Rough figures, taken from calculations and perturbed at random.

If approximate r2SCAN+rVV10 with HSE06 band edges is used for MoSeS/ZrSeS bilayer (remark: this method failed a lab check: barrier for holes), the resulting hole barrier from the lower sheet into the upper is -0.11 eV.
Checked the approximate r2SCAN segregation energy (from the interior of Si) for interstitial sodium at the interface of GaP grown on (001)-oriented silicon (1.69×10¹⁴ atoms/cm²) and got 0.1 eV.
Checked the approximate r2SCAN segregation energy at the deepest site for Ti alloyed with I (T = 500 K) and got -0.7 eV.
In the approximate r2SCAN description of amorphous ZrO2 with a largely disordered Al3Nb metal gate, interfacial oxygen 7 nm⁻² (remark: a learned potential made the glass), the unrelaxed work of separation is about 3.4 J/m².
For Cl migration by the vacancy mechanism in Y3Al5O12 (Ia-3d, garnet, on O's site, paired with a vacancy of O, charge +3), the approximate HSE06 top of the highest hop in which the guest moves is 2.01 eV.
Checked the approximate HSE06 binding energy (positive if they attract) (between neutral defects) for the Y–Ga complex (Y_Hf–Ga_Hf) in HZO (Pc, monoclinic, alloy with ordered site occupancy) (remark: the host may rearrange around Ga_Hf–Y_Hf(0)) and got 0.53 eV.
With exchange and correlation described by approximate HSE06+SOC, the shift of the electron barrier for the Si0.5Ge0.5/amorphous Ti0.50(Si,Ge)0.50 interface (sample 12) with As in place of Si at site 2 of layer 2 (neighboring atoms: 2 Ge and 2 Si) is about -0.8 eV.
Our approximate r2SCAN estimate of the binding energy (positive if they attract) (Sc_Si(-1) + v_Si(-1) → Sc_Si–v_Si(-2)) for the vacancy–Sc complex (V_Si–Sc_Si) in 4H-silicon carbide (remark: Sc_Si–v_Si(-2) can rearrange into a lower defect; Sc_Si–v_Si can rearrange into a lower defect; v_Si can rearrange into a lower defect) is about -0.3 eV.
Note that the approximate dielectric-dependent hybrid+SOC hole barrier from the first layer into the second for SrZr0.25Hf0.75O3/KTaO3 on SrZr0.25Hf0.75O3(001) is about -0.53 eV.
For the Mg–Mg complex (Mg_Si–Mg_Si) in β-silicon nitride (remark: the host may rearrange around Mg_Si–Mg_Si(-1)), the binding energy (positive if they attract) (Mg_Si(-1) + Mg_Si(0) → Mg_Si–Mg_Si(-1)) at the approximate HSE06 level of theory is 1.09 eV.
For Si-vacancy-assisted migration of Si-site S in 4H-silicon carbide (2- charge state), the upper bound on the migration barrier (in all three dimensions) at the approximate r2SCAN level of theory is about 5.4 eV.
Approximate r2SCAN+rVV10 with HSE06 band edges puts the electron barrier from the lower sheet into the upper for MgI2/InSe bilayer at 1.49 eV.
We report the approximate r2SCAN+rVV10 work of separation for orthorhombic GeS(100) on a rhombohedral GeSb2Te4(0001) substrate as about 0.0 J/m².
For Lu3Si5 on Si(111), with segregated Te (remark: this method failed its lab check), the hole barrier at the approximate r2SCAN with HSE06 band edges level of theory is 0.4 eV.
The value we adopt for the approximate r2SCAN migration barrier (within the (0 0 1) plane) of Si-vacancy-assisted migration of Si-site Ge in 4H-silicon carbide (2- charge state, unpaired electrons: 2) is 3.04 eV.
The table lists the approximate HSE06 transition level above valence band (+1/0) for the N–N complex (N_O–N_O) in α-aluminum oxide (R-3c, rhombohedral) as 2.3 eV.
